Crystal & Symmetry & Method & Remark & Result \\
\hline
Y$_{16}$CoSi$_{31}$ & Fmm2 & ML-r2SCAN meta-GGA & - & intrinsic resistivity at 300 K 71 μΩ·cm \\
single-layer Sb$_{2}$Te$_{3}$ supported on As(0001) & - & ML-r²SCAN+rVV10 with HSE06 band edges & this method failed a lab check & n-SBH -0.1 eV \\
SiGe (43.75% Ge)/GaAs heterojunction, (001) orientation, at the in-plane lattice constant of In$_{0.125}$Al$_{0.875}$As & - & ML-HSE06 with spin–orbit coupling & this method failed a lab check & E$_{c}$(second layer) - E$_{c}$(first layer) 0.3 eV \\
Nb$_{4}$O$_{3}$F$_{5}$ & Imm2 & ML-HSE06 hybrid DFT & - & estimated bandgap energy 0.3 eV \\
amorphous Ba40Si41Al11Zr8 oxide & - & ML-r²SCAN with HSE06's shift & a learned potential made the glass; this method failed a lab check & estimated Tauc gap 5.8 eV \\
C$_{6}$H$_{8}$MnN$_{10}$S$_{2}$ & Aea2 & ML-r²SCAN+rVV10 & - & formation energy per atom 0.0 eV atom⁻¹ \\
CaDy$_{2}$CuO$_{5}$ & Pnma & ML-HSE06 hybrid DFT & 4f levels left out & estimated bandgap energy 3.7 eV \\
a-Al$_{0.42}$Si$_{0.26}$Ti$_{0.16}$Y$_{0.16}$O$_{1.71}$ & - & ML-r2SCAN meta-GGA & a learned potential made the glass & estimated gap with tail states 3.3 eV \\